Learned estimates of DFT results for materials that may not exist (not calculations):

ML-r²SCAN+rVV10 gives a-P18Te42Se40 (remark: a learned potential made the glass) a formation energy of 0.08 eV/atom.

ML-r²SCAN+rVV10 predicts that a-Al0.73Ba0.17Hf0.05La0.05O1.102N0.226 (remark: a learned potential made the glass) has a formation energy of -2.94 eV/atom.